Machine-learning estimates, not calculations

Within surrogate r²SCAN+rVV10, Pm3̄m PrHg(111) on Pm3̄m ZrRh₃(100) is found to have a work per unit area to separate the interface into two free surfaces of 3.64 J m-2.
Within surrogate r²SCAN+rVV10, P6₃/mmc V₂AlC(0001) on Pnma SrZnO₂(001) (remark: this method failed a lab check: work of separation) is found to have a work per unit area to separate the interface into two free surfaces of 3.58 J m-2.
Within surrogate r²SCAN+rVV10, Pnma YF3(101) on C2/c NdNbO4(22-1) is found to have a work per unit area to separate the interface into two free surfaces of 1.36 J m-2.
Within surrogate r²SCAN+rVV10, R3̄m HgIn(101̄4) on Pmmn RuB₂(100) is found to have a work per unit area to separate the interface into two free surfaces of 1.85 J m-2.
I4/mcm Hf₂Si(211) on Pm3̄m HfRu(110) was studied in surrogate r²SCAN+rVV10, where its work per unit area to separate the interface into two free surfaces equals 4.18 J m-2.
Fm3̄m Ir(111) on Pa3̄ RuTe₂(111) was studied in surrogate r²SCAN+rVV10 (remark: this method failed a lab check: work of separation), where its work per unit area to separate the interface into two free surfaces equals 2.54 J m-2.
R3̄m PtCoO₂(0001) on P4/mmm FeNi(001) was studied in surrogate r²SCAN+rVV10, where its work per unit area to separate the interface into two free surfaces equals 6.48 J m-2.
Fm-3m PmPo(100) on C2 Ni5Ge3(100) was studied in surrogate r²SCAN+rVV10, where its work per unit area to separate the interface into two free surfaces equals 2.18 J m-2.
Within surrogate r²SCAN+rVV10, Pm3̄m ScAl₃(110) on Fm3̄m Li₂S(110) (remark: this method failed a lab check: work of separation) is found to have a work per unit area to separate the interface into two free surfaces of 1.3 J m-2.
Within surrogate r²SCAN+rVV10, I4/mcm CuAl₂(110) on Pm3̄m VIr₃(111) is found to have a work per unit area to separate the interface into two free surfaces of 4.66 J m-2.
Within surrogate r²SCAN+rVV10, P6₃/mmc Cr₂AlC(101̄0) on P4/mmm SrNb₄O₆(001) is found to have a work per unit area to separate the interface into two free surfaces of 1.07 J m-2.
W(110) on a Ti-terminated Ti₂GaC(0001) substrate was studied in surrogate r²SCAN+rVV10 (remark: this method has passed no lab check, and failed one on pairs that react), where its reversible work per unit area to separate the interface into two free surfaces equals 5.72 J m-2.
P2₁3 PtAl(100) on Fm3̄m InTe(100) was studied in surrogate r²SCAN+rVV10, where its work per unit area to separate the interface into two free surfaces equals 1.23 J m-2.
P63mc GaN(11-20) on R3c BiAlO3(11-20) was studied in surrogate r²SCAN+rVV10, where its work per unit area to separate the interface into two free surfaces equals 1.91 J m-2.
Within surrogate r²SCAN+rVV10, Pnma NiGe(101) on Fm-3m ErAs(100) is found to have a work per unit area to separate the interface into two free surfaces of 1.87 J m-2.
Within surrogate r²SCAN+rVV10, Pm3̄m ScAl₃(110) on Fm3̄m SrS(100) (remark: this method failed a lab check: work of separation) is found to have a work per unit area to separate the interface into two free surfaces of 0.62 J m-2.
Within surrogate r²SCAN+rVV10, P4₂/nmc ZrO₂(101) on P6̄m2 GaSe(0001) is found to have a work per unit area to separate the interface into two free surfaces of 0.48 J m-2.
Within surrogate r²SCAN+rVV10, C2/m Ga₄GeO₈(201̄) on Pnma GeSe(100) is found to have a work per unit area to separate the interface into two free surfaces of 0.33 J m-2.
Within surrogate r²SCAN+rVV10, P6/mmm YB₂(101̄1) on I4/mmm Bi₂O₂Se(103) (remark: this method failed a lab check: work of separation) is found to have a work per unit area to separate the interface into two free surfaces of 2.2 J m-2.
Within surrogate r²SCAN+rVV10, Pm-3m LiTl(100) on Fm-3m Rb2SnCl6(110) (remark: this method failed a lab check: work of separation) is found to have a work per unit area to separate the interface into two free surfaces of 1.43 J m-2.
P4₁32 Ta₃Al₂C(110) on P6/mmm YSi₂(112̄0) was studied in surrogate r²SCAN+rVV10, where its work per unit area to separate the interface into two free surfaces equals 2.87 J m-2.
Within surrogate r²SCAN+rVV10, P4/nmm TaMoN(001) on Pca2₁ HfO₂(110) (remark: this method failed a lab check: work of separation) is found to have a work per unit area to separate the interface into two free surfaces of 1.68 J m-2.
Pnma ZrGe(001) on I4/mcm Mo5Ge3(110) was studied in surrogate r²SCAN+rVV10, where its work per unit area to separate the interface into two free surfaces equals 2.92 J m-2.
Fd3̄m La₂Zr₂O₇(110) on R3̄m Bi₂Se₃(0001) was studied in surrogate r²SCAN+rVV10, where its work per unit area to separate the interface into two free surfaces equals 0.27 J m-2.